Machine-learning estimates, not calculations

zincblende ZnSe, Ruᵢ diffusion, doubly positive by surrogate HSE06 -> migration barrier 1.19 eV
C (Fd-3m), Si on C's site next to Sn on C's site by surrogate HSE06 -> E_bind (isolated defects minus complex) for Fermi energy at the valence band edge -1.79 eV
c-In₂O₃, W_In-Feᵢ complex by surrogate HSE06 (remark: shallow levels aren't counted) -> transition level (3+/4+) above E_v 1.24 eV
anatase TiO₂, Ca_Ti-Cuᵢ complex by estimated HSE06 -> E_bind (isolated defects minus complex) for neutral defects 3.83 eV